Within ML-RPBE, a (110)-oriented CrNi$_2$Zn surface (Fm-3m, cubic) is found to have an adsorption energy of H by RPBE of -0.62 eV.
A (114)-oriented surface of HoPd5Li2 (No. 139) was studied in ML-RPBE, where its adsorption energy of H by RPBE equals -0.57 eV.
Within an ML model of the study of adsorption in HSE06 (starting from r²SCAN's structures), a (112)-oriented MnMoN$_2$ surface (P4/mmm, tetragonal) is found to have an adsorption energy of OH by HSE06 of -0.94 eV.
Within ML-RPBE, the (0001) surface of FeV4S8 (P63/mmc) is found to have an adsorption energy of C by RPBE of 3.83 eV.
Within ML-r²SCAN, a (20-1)-oriented Hf$_2$GaSi surface (P2$_1$/m, monoclinic) is found to have an adsorption energy of H by r2SCAN of -0.59 eV.
a (0001)-oriented Y$_2$Be$_{17}$ surface (R-3m, rhombohedral) was studied in an ML model of the study of adsorption in HSE06+D4 (starting from r²SCAN+rVV10's structures), where its adsorption energy of H by HSE06+D4 equals -1.11 eV.
a (20-21)-oriented Zr$_2$Cu$_3$WO$_8$ surface (P-6m2, hexagonal) was studied in ML-r²SCAN, where its adsorption energy of F by r2SCAN equals -1.85 eV.
Within an ML model of the study of adsorption in HSE06 (starting from r²SCAN's structures), a (0001)-oriented Rh$_2$SnBi surface (P-6m2, hexagonal) is found to have an adsorption energy of H by HSE06 of -0.69 eV.
Within an ML model of the study of adsorption in HSE06+D4 (starting from r²SCAN's structures), a (10-14)-oriented Li$_3$Zn$_2$Al$_3$ surface (R3m, rhombohedral) is found to have an adsorption energy of S by HSE06+D4 of -2.16 eV.
Within ML-RPBE, a (112)-oriented Co$_4$Ge$_5$ surface (P-4c2, tetragonal) is found to have an adsorption energy of H by RPBE of -0.26 eV.
Within ML-r²SCAN, the (111) surface of Cr4GaAl (P4/mmm) is found to have an adsorption energy of H by r2SCAN of -0.79 eV.
Within ML-RPBE, a (210)-oriented SrMg$_4$Al surface (Pmma, orthorhombic) is found to have an adsorption energy of CH3 by RPBE of 0.45 eV.
Within ML-r²SCAN, a (001)-oriented TbCr$_4$Al$_8$ surface (I4/mmm, tetragonal) is found to have an adsorption energy of F by r2SCAN of -2.20 eV.
The (10-1) surface of Pd2Pt5Ga2Sn4Te2 (Pm) was studied in ML-r²SCAN, where its adsorption energy of O by r2SCAN equals 1.02 eV.
a (30-1)-oriented Ca$_8$Pt$_2$Zn surface (Cm, monoclinic) was studied in ML-r²SCAN, where its adsorption energy of CO by r2SCAN equals -1.51 eV.
a (20-21)-oriented Tl$_2$V$_3$Se$_6$ surface (P-6m2, hexagonal) was studied in ML-RPBE, where its adsorption energy of H by RPBE equals 0.01 eV.